ML-HSE06 + SOC gives In0.5Ga0.5As0.9375Sb0.0625/Hg0.125Zn0.5625Cd0.1875Mg0.125Se on ZnSe(110) (remark: this method failed a lab check) a conduction-band edge of Hg₀.₁₂₅Zn₀.₅₆₂₅Cd₀.₁₈₇₅Mg₀.₁₂₅Se above that of In₀.₅Ga₀.₅As₀.₉₃₇₅Sb₀.₀₆₂₅ of 0.09 eV.
ML-HSE06 + SOC gives the Ga₀.₅₆₂₅In₀.₄₃₇₅As/Al₀.₅₆₂₅In₀.₄₃₇₅As interface, (110) orientation, at the in-plane lattice constant of AlAs₀.₉₃₇₅Sb₀.₀₆₂₅ (remark: this method failed a lab check) a conduction-band edge of In₀.₄₃₇₅Al₀.₅₆₂₅As above that of In₀.₄₃₇₅Ga₀.₅₆₂₅As of 0.45 eV.
ML-r2SCAN+rVV10 predicts that a V_S× center in AgPS₂ in #15 (S-rich conditions) has an energy of formation of 1.41 eV.
ML-r2SCAN meta-GGA gives amorphous silicon strontium lanthanum oxide (Si₀.₅₆Sr₀.₂₇La₀.₁₇O₁.₆₄₅) (remark: a learned potential made the glass) a formation energy per atom of -3.21 eV/atom.
ML-r2SCAN meta-GGA gives amorphous silicon yttrium aluminum lanthanum oxide (Si₀.₄₅Y₀.₃₆Al₀.₁₃La₀.₀₆O₁.₇₂₅) (remark: a learned potential made the glass) a formation energy per atom of -3.33 eV/atom.
ML-r2SCAN+rVV10 with HSE06 band edges predicts that a film of Fe (110) on rock salt-structured SrO (110) has an n-type SBH of 1.22 eV.
ML-PBE0 gives RaVO4 in I41/a a predicted band gap of 4.52 eV.
ML-r2SCAN meta-GGA gives Ir₄NiZn(102) surface in #141 a ΔE_Cl* (r2SCAN) of -1.28 eV.
ML-r2SCAN meta-GGA predicts that PdCrSe3 in P1 has a bulk modulus B of 49.2 GPa.
ML-r2SCAN meta-GGA gives LiZn₂Se₂O₇H in #14 a conduction-band effective mass of 2.55 m₀.
ML-r2SCAN+U gives PtO2 in P42/mnm (remark: without LO-TO splitting) a highest optical phonon frequency at Γ of 726 cm^-1.
ML-r2SCAN meta-GGA gives Ta₂Ca₂O₇ in #9 a static dielectric constant ε0 of 54.4.
ML-r2SCAN+rVV10 predicts that a-AlBON (27.5 at.% Al, 16.8 at.% B, 34 at.% O and 21.7 at.% N) (remark: a learned potential made the glass) has a density of 2.76 g/cc.
ML-r2SCAN meta-GGA predicts that Sr₈Ga₇P₈Ru in #164 (remark: without LO-TO splitting) has a highest optical phonon frequency at Γ of 326 cm^-1.
ML-HSE06 + SOC predicts that the In₀.₄₃₇₅Al₀.₅₆₂₅As₀.₃₇₅Sb₀.₆₂₅/GaSb₀.₉₃₇₅As₀.₀₆₂₅ interface, (001) orientation, at the in-plane lattice constant of InP (remark: this method failed a lab check) has a valence-band edge of In₀.₄₃₇₅Al₀.₅₆₂₅As₀.₃₇₅Sb₀.₆₂₅ above that of GaAs₀.₀₆₂₅Sb₀.₉₃₇₅ of -0.39 eV.
ML-r2SCAN with HSE06 band edges predicts that a Te_P center in ZnP₂ in #96 (remark: further charges may be stable) has an ε(0/+1) − Ev of 1.66 eV.
ML-r2SCAN+rVV10 gives Ta₂Sr₂GeSi in #26 a predicted band gap of 0.00 eV.
ML-r2SCAN meta-GGA gives the (110) surface of Sn2TiO6 in Pbcn an ionisation energy of 7.48 eV.
ML-r2SCAN meta-GGA gives Ti₈CsN₁₁ in #164 a predicted band gap of 0.64 eV.
ML-r2SCAN with hybrid band edges predicts that an a-AlBO₃/3C-SiC stack (remark: a learned potential made the glass; this method failed a lab check) has an electron barrier height of 3.20 eV.
ML-r2SCAN with HSE06 band edges gives an Y_Hf center in HfS₂ in #227 (under the most favorable growth conditions for the defect) (remark: further charges may be stable) a defect formation energy with EF halfway between the VBM and CBM of 0.91 eV.
ML-r2SCAN+rVV10 predicts that amorphous Sr68Ti18C7Ge7 oxide (remark: a learned potential made the glass) has a formation energy per atom of -3.09 eV/atom.
ML-DD-RSH-CAM gives a V_N center in GaZn₂PN₄ in #82 (remark: further charges may be stable) an ε(0/+1) − Ev of 2.98 eV.
ML-r2SCAN meta-GGA gives InAuLi₂ in #216 a predicted band gap of 0.00 eV.
ML-r2SCAN meta-GGA predicts that AuZr₂(112) surface in #12 has a surface energy per unit area of 1.59 J/m².
ML-HSE06 hybrid DFT predicts that ReNBr4 in I4 has a predicted band gap of 1.46 eV.
ML-r2SCAN meta-GGA gives amorphous lanthanum tungsten aluminum hafnium oxide (La₀.₄W₀.₂₉Al₀.₁₇Hf₀.₁₄O₂.₀₀₅) (remark: a learned potential made the glass) a total dielectric constant (electronic + ionic) of 16.6.
ML-HSE06 hybrid DFT predicts that a-SiTaAlON (21 at.% Si, 11.8 at.% Ta, 2.8 at.% Al, 41.9 at.% O and 22.5 at.% N) (remark: a learned potential made the glass) has a predicted E_gap (incl. tail states) of 3.36 eV.
ML-r2SCAN+rVV10 with HSE06 band edges gives the Ir (110)/1L ZrSe₂ junction (remark: this method failed a lab check) an n-type SBH of 0.48 eV.
ML-r2SCAN with HSE06's shift gives a-Si-Nb-O (cation ratio Si:Nb = 92:8) (remark: a learned potential made the glass; this method failed a lab check) a predicted Tauc optical gap of 5.40 eV.
ML-r2SCAN+U predicts that FeSeF7 in R-3m (remark: without LO-TO splitting) has a highest optical phonon frequency at Γ of 648 cm^-1.
ML-r2SCAN+rVV10 gives BiAgSe₂ in #122 a r2SCAN-BTE orientationally averaged lattice thermal conductivity at 300 K in the isotopically pure limit of 0.38 W/(m·K).